formula  symmetry  theory  absorption of a small sphere in water (400 to 700 nm) [μm²/μm³]
Y₂ZrTiAl₂ReIr₂  #216  ML-r2SCAN  10.4
Y4Zn4Ir6Au5  P4/mbm  ML-r2SCAN  15.4